| formula | space group | case | functional | antisite pair formation energy (nearby sites) [eV] |
|---|---|---|---|---|
| barium titanium silicide BaTi₂Si₂ | I4/mmm, no. 139 | silicon–titanium anti-site defect pair, charge: 0 | ML-DFT-r2SCAN | 2.89 |